Estimates only: a machine-learned model predicted what each named method would give, and no value below is a calculation or measurement. Some random noise has been added.

Evaluating the incremental binding energy (separate cluster and interstitial minus the combined complex, all neutral) for one N atom in an interstitial position trapped by the vacancy-centred AsV cluster in Ge with ML-HSE06 gives 3.0 eV.
Modelling one Be atom in place of a host Si atom and interstitial Co in adjacent positions in the SiGe, ordered as zinc blende (the real alloy is random) lattice with ML-HSE06, one finds that the association energy (energy released on pairing, with all species neutral) is 1.9 eV.
Based on ML-HSE06, the neutral complex binding energy for a pair of adjacent defects in silicon comprising the O_Si substitutional defect and Hf on the Si sublattice is estimated at 2.6 eV.
Method: ML-HSE06; property: cluster binding energy (isolated neutral vacancy and dopants minus the neutral cluster); structure: the vacancy-dopant cluster Al3AsV in germanium; value: 2.84 eV.
ML-HSE06 predicts the binding energy (energy released when two neutral defects form a neutral pair) for Au at a site normally held by Ge and the Cu interstitial in adjacent positions in the germanium lattice to be 1.17 eV.
Note that the ML-HSE06 vacancy-dopant cluster binding energy (amount by which the neutral cluster lies below all its isolated neutral parts) for a vacancy decorated with one Si and two B on adjacent substitutional sites in germanium is 0.1 eV.
Checked the ML-HSE06 pairwise binding energy for a defect pair in Si (Fd-3m) with a single Al interstitial next to a single Al interstitial (remark: all defects neutral) and got 0.7 eV.
Next is silicon with Sb on a host lattice site sitting right next to one Mn atom in place of a host Si atom (remark: all defects neutral), where ML-HSE06 puts the pair binding energy at 1.8 eV.
Within the ML-HSE06 approximation, the binding energy for a complex of substitutional Sc on the Si site and one H atom in an interstitial position at nearest-neighbour separation in silicon (remark: all defects neutral) takes the value 2.2 eV.
With ML-HSE06, the neutral binding energy (referenced to the two isolated neutral defects, positive if pairing is favoured) for one Ru atom in place of a host Ge atom as a nearest neighbour of one Cd atom in place of a host Ge atom in SiGe (F-43m) is 0.34 eV.
For the 1NN complex of the N interstitial with interstitial C in Si (Fd-3m) (remark: all defects neutral), the pairwise binding energy expected from ML-HSE06 is 2.7 eV.
We consider the vacancy-dopant cluster Sn2V in germanium after capturing one N atom in an interstitial position, for which the ML-HSE06 sequential binding energy (energy with which the preformed neutral cluster holds one further neutral interstitial) is 2.7 eV.
Result for a pair of adjacent defects in SiGe, ordered as zinc blende (the real alloy is random) comprising Se at a site normally held by Si and H on the Ge sublattice, ML-HSE06 level, binding energy (neutral pair relative to its separate neutral parts, positive if bound): about 2.6 eV.
For one C atom in place of a host Si atom and a substitutional Re atom in adjacent positions in the Si (Fd-3m) lattice, the ML-HSE06 pair stabilization energy (energy saved by combining two neutral defects into a neutral complex) is 0.7 eV.
